Estimates for ideal, clean interfaces

At the surrogate r2SCAN+rVV10 level, LaAlO3 (110) [Pm-3m] with a KHgF3 (110) [Pm-3m] overlayer shows a W_sep of 1.9 J m⁻².

At the surrogate r2SCAN+rVV10 level, Ho2O2Se (0001) [P-3m1] with a Li2Te (111) [Fm-3m] overlayer shows a W_sep of 0.5 J m⁻².

According to surrogate r2SCAN+rVV10, BaBiO3 (10-1) [C2/m] with an Y5Ge3 (10-10) [P63/mcm] overlayer (remark: this method failed a lab check: work of separation) has a W_sep of 4.6 J m⁻².

According to surrogate r2SCAN+rVV10, Rh (110) [Fm-3m] with an YbIn (110) [Pm-3m] overlayer has a W_sep of 3.9 J m⁻².